Crystal  Space group  System  Theory  Remark  Result
cubic IrTi₃(221) slab  Pm3̄m  -  ML-r²SCAN  -  work function 3.74 eV
face-centered cubic Al  -  Rh at infinite dilution  ML-r²SCAN  -  heat of solution from its element -2.19 eV
monoclinic C₅H₁₂BrNO(100) slab  P2₁/m  from the bulk band edges  ML-r2SCAN+rVV10  -  ionization potential 6.01 eV
SrZr0.75Hf0.25O3/SrZr0.25Sn0.75O3 on BaSnO3(001)  -  -  an ML model of a dielectric-dependent hybrid + SOC  this method failed a lab check  electron barrier from the first layer into the second -0.92 eV
VP₄/3C-SiC (001) interface  -  -  ML-r2SCAN with HSE06 band edges  this method failed a lab check  electron barrier 0.16 eV
crystalline Sc on an a-ZrO₂ substrate  -  -  ML-r²SCAN  a learned potential made the glass  unrelaxed work of separation 5.22 J/m²
Ga–Zn–Mg–O glass (27.2 at.% Ga, 13.4 at.% Zn, 2.6 at.% Mg and 56.8 at.% O)  -  -  ML-r2SCAN+rVV10  a learned potential made the glass  density 5.15 g/cm³
Ga3BN4  P-43m  interstitial Ga  ML-r2SCAN with HSE06 band edges  further charges may be stable  transition level above valence band (0/-1) 3.58 eV
orthorhombic CaInSnBi  Pmmm  -  ML-r2SCAN+rVV10  -  bulk modulus 47.4 GPa
monoclinic C₉H₈ClCoAs₃O₃  Cc  -  ML-r2SCAN+rVV10  -  bulk modulus 13.8 GPa
monoclinic Ge₃PdSi₄  Pm  -  ML-r²SCAN  -  resistivity at 300 K 40.7 μΩ cm
a-Ta₀.₆Sc₀.₄O₂.₁/WSe₂ monolayer interface  -  -  ML-r2SCAN with hybrid band edges  a learned potential made the glass; this method failed a lab check  electron barrier 0.81 eV
tetragonal NbPdAlGe  I4̄m2  -  ML-r²SCAN  -  shear modulus 58 GPa
V₂AlC/diamond (110) interface  -  -  ML-r2SCAN with HSE06 band edges  this method failed a lab check  electron barrier 4.40 eV
orthorhombic LaZn₂P  Cmcm  -  ML-HSE06  -  predicted band gap 0.00 eV
hexagonal Ba₃V₂Se₇  P6₃  -  ML-r2SCAN+rVV10  -  hole mass 2.50 m_e